# Predictions of a model fitted to DFT for possibly hypothetical materials (not first-principles results)

Formula, Functional, Remark, Interfacial work of separation [J m-2]
interface between bismuth(0001) and yttrium fluoride (001), ML-r2SCAN+rVV10, this method failed a lab check, 0.30
interface between aluminum(001) and molybdenum disilicide (001), ML-r2SCAN+rVV10, this method failed a lab check, 2.47
interface between Pt3Sn(111) and magnesium gallate (001), ML-r2SCAN+rVV10, this method failed a lab check, 0.86
Ni(001) on TiSi2(010) (C54 structure), ML-r2SCAN+rVV10, this method failed a lab check, 4.41